Properties predicted by machine learning for known or invented materials (not calculations).

Rb2Co3O8 (P21212)
functional: ML-r²SCAN+U+rVV10
modulus of rigidity (G): 25.2 GPa